ML-DFT-r2SCAN predicts that amorphous Ge17Se29S54 (remark: a learned potential made the glass) has a dielectric constant κ (static) of 5.96.
ML-DFT-r2SCAN predicts that non-crystalline tin aluminum tungsten oxide (Al/(Sn+Al+W) = 0.36, W/(Sn+Al+W) = 0.15) (remark: a learned potential made the glass) has a dielectric constant κ (static) of 12.3.
ML-DFT-r2SCAN gives amorphous Ta44Si30Ba18B8 oxide (remark: a learned potential made the glass) a dielectric constant κ (static) of 11.2.
ML-DFT-r2SCAN predicts that non-crystalline tellurium zinc indium oxide (Zn/(Te+Zn+In) = 0.29, In/(Te+Zn+In) = 0.18) (remark: a learned potential made the glass) has a dielectric constant κ (static) of 16.7.
ML-DFT-r2SCAN gives non-crystalline silicon aluminum germanium oxide (Al/(Si+Al+Ge) = 0.16, Ge/(Si+Al+Ge) = 0.1) (remark: a learned potential made the glass) a dielectric constant κ (static) of 4.33.
ML-DFT-r2SCAN predicts that non-crystalline WAlSiON (16 at.% W, 12.8 at.% Al, 6.7 at.% Si, 32.2 at.% O and 32.2 at.% N) (remark: a learned potential made the glass) has a dielectric constant κ (static) of 12.6.
ML-DFT-r2SCAN gives non-crystalline niobium potassium titanium oxide (K/(Nb+K+Ti) = 0.37, Ti/(Nb+K+Ti) = 0.04) (remark: a learned potential made the glass) a dielectric constant κ (static) of 15.2.
ML-DFT-r2SCAN gives amorphous Zr64Ni19Si17 oxide (remark: a learned potential made the glass) a dielectric constant κ (static) of 17.8.
ML-DFT-r2SCAN predicts that non-crystalline Ge-Te-Se (21 at.% Te and 20 at.% Se, balance Ge) (remark: a learned potential made the glass) has a dielectric constant κ (static) of 25.4.
ML-DFT-r2SCAN predicts that non-crystalline hafnium tungsten oxide (Hf0.97W0.03O2.03) (remark: a learned potential made the glass) has a dielectric constant κ (static) of 19.0.
ML-DFT-r2SCAN predicts that non-crystalline TaSiTiON (20.6 at.% Ta, 7.7 at.% Si, 6.6 at.% Ti, 34.5 at.% O and 30.6 at.% N) (remark: a learned potential made the glass) has a dielectric constant κ (static) of 21.1.
ML-DFT-r2SCAN predicts that non-crystalline tantalum phosphorus oxide (Ta0.69P0.31O2.5) (remark: a learned potential made the glass) has a dielectric constant κ (static) of 13.4.
ML-DFT-r2SCAN predicts that non-crystalline scandium gallium oxide (Sc0.72Ga0.28O1.5) (remark: a learned potential made the glass) has a dielectric constant κ (static) of 17.7.
ML-DFT-r2SCAN gives amorphous Mo45B39Nb16 oxide (remark: a learned potential made the glass) a dielectric constant κ (static) of 10.0.
ML-DFT-r2SCAN predicts that non-crystalline boron silicon barium oxide (Si/(B+Si+Ba) = 0.42, Ba/(B+Si+Ba) = 0.1) (remark: a learned potential made the glass) has a dielectric constant κ (static) of 4.98.
ML-DFT-r2SCAN predicts that non-crystalline Si-Ge-O (cation ratio Si:Ge = 96:4) (remark: a learned potential made the glass) has a dielectric constant κ (static) of 3.79.
ML-DFT-r2SCAN gives non-crystalline hafnium lanthanum zirconium niobium oxide (La/(Hf+La+Zr+Nb) = 0.3, Zr/(Hf+La+Zr+Nb) = 0.22, Nb/(Hf+La+Zr+Nb) = 0.13) (remark: a learned potential made the glass) a dielectric constant κ (static) of 22.5.
ML-DFT-r2SCAN predicts that non-crystalline scandium tantalum niobium phosphorus oxide (Ta/(Sc+Ta+Nb+P) = 0.25, Nb/(Sc+Ta+Nb+P) = 0.24, P/(Sc+Ta+Nb+P) = 0.22) (remark: a learned potential made the glass) has a dielectric constant κ (static) of 14.8.
ML-DFT-r2SCAN predicts that non-crystalline silicon phosphorus aluminum oxide (P/(Si+P+Al) = 0.23, Al/(Si+P+Al) = 0.07) (remark: a learned potential made the glass) has a dielectric constant κ (static) of 4.05.
ML-DFT-r2SCAN predicts that non-crystalline Nb-C-Hf-H (6 at.% C, 5 at.% Hf and 4 at.% H, balance Nb, 2.258 g/cc) (remark: a learned potential made the glass) has a dielectric constant κ (static) of 17.1.
ML-DFT-r2SCAN gives amorphous Zn45Sn36In19 oxide (remark: a learned potential made the glass) a dielectric constant κ (static) of 14.9.
ML-DFT-r2SCAN gives amorphous Zr48Al23Sr18La11 oxynitride with 38% N (remark: a learned potential made the glass) a dielectric constant κ (static) of 19.6.
ML-DFT-r2SCAN predicts that amorphous W56Si30Co8Ta6 oxide (remark: a learned potential made the glass) has a dielectric constant κ (static) of 8.1.
ML-DFT-r2SCAN gives non-crystalline ZnWON (25 at.% Zn, 16 at.% W, 30.6 at.% O and 28.3 at.% N) (remark: a learned potential made the glass) a dielectric constant κ (static) of 15.1.
ML-DFT-r2SCAN predicts that non-crystalline TeHfON (29.6 at.% Te, 6.5 at.% Hf, 47.3 at.% O and 16.6 at.% N) (remark: a learned potential made the glass) has a dielectric constant κ (static) of 20.4.
ML-DFT-r2SCAN gives amorphous Si57Zr34Ba9 oxide (remark: a learned potential made the glass) a dielectric constant κ (static) of 9.1.
ML-DFT-r2SCAN predicts that amorphous Ga30S59Te11 (remark: a learned potential made the glass) has a dielectric constant κ (static) of 11.9.
ML-DFT-r2SCAN gives non-crystalline hafnium niobium barium oxide (Hf0.86Nb0.09Ba0.05O1.995) (remark: a learned potential made the glass) a dielectric constant κ (static) of 19.0.
ML-DFT-r2SCAN gives non-crystalline scandium niobium barium oxide (Nb/(Sc+Nb+Ba) = 0.32, Ba/(Sc+Nb+Ba) = 0.29) (remark: a learned potential made the glass) a dielectric constant κ (static) of 17.5.
ML-DFT-r2SCAN predicts that non-crystalline Se-Ge-S (34 at.% Ge and 11 at.% S, balance Se) (remark: a learned potential made the glass) has a dielectric constant κ (static) of 8.3.
ML-DFT-r2SCAN predicts that amorphous Ti41Al37B22 oxide (remark: a learned potential made the glass) has a dielectric constant κ (static) of 13.1.
ML-DFT-r2SCAN predicts that non-crystalline hafnium titanium zirconium oxide (Hf0.74Ti0.18Zr0.08O2) (remark: a learned potential made the glass) has a dielectric constant κ (static) of 21.1.